Estimates, from a fitted model

# ML-estimated workfunction [eV]; ML-estimated atomic volume [Å³]; ML-estimated θ_D [kelvins]; ML-estimated coefficient of linear thermal expansion [10⁻⁶/K]
I4/mcm Zr2Zn | 3.9, 20, 300, 10.5
Hf5WC6 | 4.0, 12.1, 540, 7.0
LiSr2Ga(CN2)4 | 4.6, 13.6, 380, 15.1
Ce0.22Ca0.78B6 | 2.6, 10.1, 830, 5.2
Cs4B9Pd9 | 1.6, 19.1, 240, 15.3
Mo0.9Tm0.1 | 4.2, 16.4, 380, 6.6
cubic Au0.7Al0.3 (Fm-3m, #225) | 4.7, 16.3, 190, 17.1
CoCuOF | 5.3, 11.3, 340, 11.2
Cs2Zn2TeCl10 | 5.1, 30, 150, 32.8
CsAg2NdO3 | 3.9, 20, 200, 13.0
Ir0.96Ta0.04Si | 5.1, 13.9, 310, 9.8
TlCr(PSe3)2 | 4.8, 25, 170, 17.0
Sr7Ge39 | 4.0, 22, 280, 15.1
P21/m VSe3 | 4.9, 21, 210, 15.0
Ni0.85Co0.15 | 5.0, 10.9, 460, 12.8
MgSm2Si2 | 3.4, 23, 370, 11.6
CsHgC3N3O3 | 4.9, 17.7, 150, 22.7
Fe2AuAs2 | 4.7, 15.5, 250, 14.7
Ce2ZnSn2 | 3.5, 28, 240, 14.9
LiBr0.28Cl0.72 | 4.6, 18.3, 350, 44.9
CrS2 | 5.1, 16.6, 380, 10.1
S0.98Se0.02 | 5.1, 26, 180, 32.2
P3Te4 | 4.9, 28, 170, 18.9
AgB4 | 4.7, 9.0, 700, 8.0
Ga0.78Fe1.22O3 | 5.0, 10.5, 580, 8.3
CsOs2P2 | 1.3, 22, 240, 14.5